Estimates for ideal, clean interfaces

With surrogate r2SCAN+rVV10, we obtain for Ta(110) on WO2(100) (tugarinovite structure) (remark: this method has passed no lab check, and failed one on pairs that react) an interfacial cleavage energy of 3.3 J/m².
Calculations on a CdF₂(110)/Ta₃N₅(001) junction with surrogate r2SCAN+rVV10 yield a work of separation (WoS) of 1.9 J/m².
Calculations on a Cu₃VSe₄(100)/orthorhombic CaSnO₃(010) junction with surrogate r2SCAN+rVV10 yield a work of separation (WoS) of 1 J/m².
With surrogate r2SCAN+rVV10, we obtain for a GaSb(110)/Ba₂ZrO₄(110) junction a work of separation (WoS) of 0.6 J/m².
Calculations on a CoGe(100)/Cr₂AlC(0001) junction with surrogate r2SCAN+rVV10 yield a work of separation (WoS) of 4.3 J/m².
Calculations on a cubic CuI(110)/Na₂Se(111) junction with surrogate r2SCAN+rVV10 yield a work of separation (WoS) of 0.2 J/m².
With surrogate r2SCAN+rVV10, we obtain for a PtAl(100)/MoC(112̄0) junction a work of separation (WoS) of 3.1 J/m².
With surrogate r2SCAN+rVV10, we obtain for a TaS₂(0001)/MgAg(100) junction a work of separation (WoS) of 2.1 J/m².
With surrogate r2SCAN+rVV10, we obtain for P42/n Nb3Si(100) on Pnma Ba3GeO(010) (remark: this method failed a lab check: work of separation) a work of separation (WoS) of 1.5 J/m².
Calculations on the La(111)/C54-type TiSi₂(010) interface with surrogate r2SCAN+rVV10 (remark: this method has passed no lab check, and failed one on pairs that react) yield an interfacial cleavage energy of 2.8 J/m².
With surrogate r2SCAN+rVV10, we obtain for a LuS(100)/LaOBr(001) junction (remark: this method failed a lab check: work of separation) a work of separation (WoS) of 0.4 J/m².
With surrogate r2SCAN+rVV10, we obtain for a Cu₃TaSe₄(110)/Cs₂PtC₂(101̄0) junction a work of separation (WoS) of 0.4 J/m².
Calculations on the In(101)/ε-TaN-type TaN(101̄1) interface with surrogate r2SCAN+rVV10 (remark: this method has passed no lab check, and failed one on pairs that react) yield an interfacial cleavage energy of 1.7 J/m².
Calculations on a Ca₃SnO(100)/Ba₂PbO₄(001) junction with surrogate r2SCAN+rVV10 yield a work of separation (WoS) of 1.2 J/m².
Calculations on a TiTe₂(0001)/Os(0001) junction with surrogate r2SCAN+rVV10 yield a work of separation (WoS) of 1.5 J/m².
Calculations on a TiN(100)/ScSb(100) junction with surrogate r2SCAN+rVV10 yield a work of separation (WoS) of 1.1 J/m².